Estimates, from a fitted model

# ML-estimated volume per atom [Å³]; ML-estimated thermal conductivity λ [W/mK]; ML-estimated bulk modulus [gigapascals]; ML-estimated shear modulus [GPa]
Sr3In0.8Al0.2P3 | 27.3 1.41 47.8 28.0
RbSbGe2O7 | 14.87 2.58 79 41.4
IrNiEu2O6 | 11.73 4.49 181 60
AlH6N3 | 8.71 4.77 24.7 18.9
Bi3Er2Na3Rb6H24 | 17.26 1.14 17.1 10.9
NaCu4P0.18As2.82O12 | 12.04 2.47 67 35.2
HgHf3AgN3O3 [P2_1/m, no. 11] | 13.37 2.45 165 64
Ni8S17 | 15.38 6.5 91 59